Surrogate-model predictions

Nb on Zn's site next to Zn on Ga's site in InGaZnO4 (P2/m) (an ordered alloy) was studied in ML-estimated HSE (remark: shallow levels aren't counted), where its E(0/+1) - E_VBM equals 2.94 eV. A selenium–fluorine defect pair (Se(Si)–F(i)) in diamond cubic silicon was studied in surrogate HSE (remark: shallow levels aren't counted), where its E(0/+1) - E_VBM equals 1.11 eV. A molybdenum–oxygen defect pair (Mo(Ga)–O(i)) in beta-gallium(III) oxide was studied in ML-HSE (remark: shallow levels aren't counted), where its E(+2/+3) - E_VBM equals 1.15 eV. A silicon–tungsten defect pair (Si(Hf)–W(Hf)) in ferroelectric orthorhombic hafnia was studied in ML-HSE (remark: shallow levels aren't counted), where its E(-4/-3) - E_VBM equals 5.34 eV. An antimony–copper defect pair (Sb(Si)–Cu(i)) in alpha-quartz silicon dioxide was studied in ML-HSE (remark: shallow levels aren't counted), where its E(0/+1) - E_VBM equals 3.23 eV. A sulfur–tin defect pair (S(O)–Sn(Al)) in α-aluminum oxide (R-3c, rhombohedral) was studied in ML-predicted HSE (remark: shallow levels aren't counted), where its E(+1/+3) - E_VBM equals 1.11 eV. A cobalt–oxygen defect pair (Co(i)–O(i)) in 4H-silicon carbide (P6_3mc, hexagonal) was studied in ML-estimated HSE (remark: shallow levels aren't counted), where its E(+1/+2) - E_VBM equals 0.64 eV. Within ML-HSE, a silver–carbon defect pair (Ag(Ga)–C(N)) in α-gallium(III) nitride (remark: shallow levels aren't counted) is found to have an E(+2/+3) - E_VBM of 0.64 eV. Sr on Zr's site next to interstitial C in monoclinic ZrO2 (P21/c) was studied in ML-HSE (remark: shallow levels aren't counted), where its E(+2/+3) - E_VBM equals 0.24 eV. Within ML-HSE, W on Hf's site next to a vacancy of O in HfZrO4 (Pc) (an ordered alloy) (remark: shallow levels aren't counted) is found to have an E(+1/+2) - E_VBM of 3.49 eV. A sodium–manganese defect pair (Na(Al)–Mn(i)) in wurtzite aluminum nitride was studied in estimated HSE (remark: shallow levels aren't counted), where its E(-2/-1) - E_VBM equals 4.58 eV. Within ML-HSE, a boron–lithium defect pair (B(Al)–Li(Al)) in rhombohedral perovskite LAO (remark: shallow levels aren't counted) is found to have an E(-1/0) - E_VBM of 1.05 eV. Within surrogate HSE, the complex formed by an oxygen vacancy defect and a vanadium interstitial defect in alpha-quartz germania (P3_121, trigonal) (remark: shallow levels aren't counted) is found to have an E(+2/+4) - E_VBM of 1.49 eV.